Task: estimate the ML-r2SCAN+U result for CoNiLa2O6 (#14).
Answer: volume magnetization μ_0M 0.30 T

Q: What does ML-r2SCAN+rVV10 give for La5PbTe6 (#12)?
A: The stiffness matrix element C33 is 69 GPa.